The following values are all machine-learning estimates of the named functional's results, rather than calculations or measurements. Some random noise has been added.

In the case of a pair of adjacent defects in zinc-blende GaSb comprising B at an interstitial site and substitutional Br on the Sb site, the binding energy (energy released when two neutral defects form a neutral pair) from ML-estimated HSE06 is 1.5 eV.
For the Be_Ga substitutional defect and one Ni atom in an interstitial position side by side in zinc-blende GaAs (remark: all defects neutral), the defect-pair binding energy at the ML-estimated HSE06 level of theory is about 1.4 eV.
The table lists the ML-estimated HSE06 defect-pair binding energy (all species neutral, positive for attraction) for an extra Al atom between lattice sites adjacent to a single Br atom replacing As in zinc-blende BAs as 0.7 eV.
Here the binding energy (separated minus paired, all defects neutral) for Si2N2O with the La-on-Si substitution sitting right next to vanadium substituting for Si is given by ML-estimated HSE06 as 5.2 eV.
Within the ML-estimated HSE06 approximation, the neutral complex binding energy for Sc2O3 (Ia-3) with an extra Au atom between lattice sites sitting right next to substitutional Te on the O site takes the value 1.06 eV.
The ML-estimated HSE06 data give the binding energy (energy released when two neutral defects form a neutral pair) for the 1NN complex of a single Hf interstitial with Co at a site normally held by Al in zinc-blende AlAs as about 2.12 eV.
ML-estimated HSE06 predicts the pair binding energy (energy of the isolated neutral defects minus that of the neutral pair) for one P atom in place of a host Se atom immediately neighbouring an extra Fe atom on the monolayer in monolayer MoSe2 to be 1.50 eV.
[ML-estimated HSE06] The complex binding energy (sum of the two neutral formation energies minus that of the neutral pair) for Ag occupying one Zn site and P substituting for O in adjacent positions in the ZnO lattice is 1.33 eV.
For the product of one C atom in an interstitial position falling into a vacant O site in zircon, ZrSiO4, the binding energy (neutral pair relative to its separate neutral parts, positive if bound) at the ML-estimated HSE06 level of theory is 5.28 eV.
Question: For Zr at an interstitial site in the first coordination shell of an extra Zr atom between lattice sites in BN (P63/mmc), what is the neutral-pair binding energy (positive when the pair is more stable than its separate neutral parts) in ML-estimated HSE06? Answer: 1.9 eV.
For reference, the ML-estimated HSE06 pair binding energy (neutral charge states, negative if unbound) for the 1NN complex of a single Mn interstitial with an interstitial Cl atom in CeO2 is 3.2 eV.
With the ML-estimated HSE06 functional, the pair stabilization energy (energy saved by combining two neutral defects into a neutral complex) for Te at a site normally held by O directly beside F substituting for O in GeO2 (P3121) works out to about -0.5 eV.
In the case of the nearest-neighbour pair of one P atom in place of a host O atom and the Ni_i defect in Cu2O, the pair dissociation energy (energy needed to split the neutral pair into isolated neutral defects) from ML-estimated HSE06 is 2.01 eV.
The ML-estimated HSE06 number for the pair binding energy of the Mo_Hf substitutional defect directly beside the Pd interstitial in polar orthorhombic HfO2 (remark: all defects neutral) is 5.0 eV.
ML-estimated HSE06 predicts the pair binding energy for CdTe (F-43m) containing substitutional S on the Te site and P substituting for Te as nearest neighbours (remark: all defects neutral) to be 0.0 eV.
